the Si₀.₄₀₆₂₅Ge₀.₅Sn₀.₀₉₃₇₅/Si₁₋ₓGeₓ (x = 0.625) interface, coherently strained to (110)-oriented In₀.₂₅Ga₀.₇₅As was studied in ML-HSE06 + spin-orbit coupling (remark: this method failed a lab check), where its valence-band offset (Si₀.₄₀₆₂₅Ge₀.₅Sn₀.₀₉₃₇₅ minus Si₀.₃₇₅Ge₀.₆₂₅) equals 0.02 eV.